Machine-learning estimates, not calculations

- HfO2 [P21/c], Ti migration by the interstitial mechanism, monoclinic, charge +3: ML-HSE06 migration barrier 2.67 eV
- GaP (gallium phosphide), v_Ga-mediated Hf_Ga diffusion, 2- charge state: surrogate r2SCAN migration barrier 2.12 eV
- TiO2 [P42/mnm], Mn migration by the interstitial mechanism, rutile, charge +3: ML-r2SCAN migration barrier 1.13 eV
- Ga₂O₃ (gallium oxide) [C2/m], v_Ga-mediated Re_Ga diffusion, β-phase, 3- charge state: surrogate HSE06 migration barrier 2.54 eV
- CoSi2 [Fm-3m], K migration by the vacancy mechanism, fluorite-type, on Co's site, paired with a vacancy of Co: estimated r2SCAN migration barrier 3.07 eV
- LiTaO₃ (lithium tantalate) [R3c], indium diffusing interstitially, rhombohedral, 1+ charge state: ML-predicted r2SCAN migration barrier 1.14 eV
- C [Fd-3m], As migration by the vacancy mechanism, diamond-cubic, on C's site, paired with a vacancy of C, charge +1: ML-predicted r2SCAN migration barrier 8.83 eV
- GeO₂ (germanium dioxide) [P4₂/mnm], bromine diffusing interstitially, rutile, 1+ charge state: surrogate r2SCAN migration barrier 0.66 eV
- CaF₂ (calcium fluoride) [Fm3̄m], tantalum diffusing interstitially, fluorite-type, 3+ charge state: surrogate HSE06 migration barrier 2.47 eV
- BeO (beryllium oxide) [P6₃mc], indium diffusing interstitially, wurtzite, 1+ charge state: ML-HSE06 migration barrier 1.08 eV
- In₂O₃ (indium oxide) [Ia3̄], tantalum diffusing interstitially, bixbyite, 2+ charge state: ML-estimated HSE06 migration barrier 1.74 eV
- YF₃ (yttrium fluoride) [Pnma], sulfur diffusing interstitially, orthorhombic, neutral charge state: ML-r2SCAN migration barrier 0.55 eV
- TaC (tantalum carbide) [Fm3̄m], v_C-mediated As_C diffusion, rock-salt: ML-predicted r2SCAN migration barrier 3.9 eV
- NiSi (nickel monosilicide) [Pnma], v_Si-mediated Be_Si diffusion, orthorhombic: ML-r2SCAN migration barrier 1.18 eV
- ZnS [F-43m], Br migration by the interstitial mechanism, zinc-blende, charge +1: ML-r2SCAN migration barrier 0.67 eV
- SiC (silicon carbide) [F4̄3m], v_C-mediated Zn_C diffusion, 3C, 2+ charge state: surrogate r2SCAN migration barrier 4.89 eV